According to ML-r2SCAN+rVV10, Cl<sub>20</sub>I<sub>2</sub>Ra<sub>3</sub>Ru<sub>3</sub> (space group R-3c, No. 167) has a highest zone-center longitudinal optical phonon frequency of 363 cm⁻¹.